The (211) surface of Sc2Cd3Si (Pmc21) was studied in ML-DFT (r2SCAN), where its work function equals 3.90 eV.
Within ML-DFT (r2SCAN), the (111) surface of FeAlSi2 (Cmce) is found to have a work function of 4.48 eV.
The (11-2) surface of Pt3GaFe5 (C2/c) was studied in ML-DFT (r2SCAN), where its work function equals 4.78 eV.
Within ML-DFT (r2SCAN), the (031) surface plane of MnPtZn₂ (No. 59) is found to have a work function of 4.53 eV.
The (101̄1) surface plane of Hf₂GaC (No. 194) was studied in ML-DFT (r2SCAN), where its work function equals 3.82 eV.
The (112̄3) surface plane of Ta₂BSe₂ (No. 166) was studied in ML-r2SCAN+rVV10, where its work function equals 5.00 eV.
Within ML-DFT (r2SCAN), the (103) surface plane of ZnIn₄ (No. 139) is found to have a work function of 3.99 eV.
Within ML-DFT (r2SCAN), the (001) surface plane of SrSc₄Cs₆ (No. 63) is found to have a work function of 2.02 eV.
The (101̄4) surface plane of Ba₁₂Mg₉In₃GaCo₄ (No. 148) was studied in ML-DFT (r2SCAN), where its work function equals 2.39 eV.
Within ML-DFT (r2SCAN), the (110) surface of SrPt3Si (P4/nmm) is found to have a work function of 3.85 eV.
The (101̄1) surface plane of ordered Hf₀.₅Zr₀.₅Ge₇ (No. 189) was studied in ML-DFT (r2SCAN), where its work function equals 4.55 eV.
The (011) surface of Ta3VW6 (P21/m) was studied in ML-r2SCAN+rVV10, where its work function equals 4.16 eV.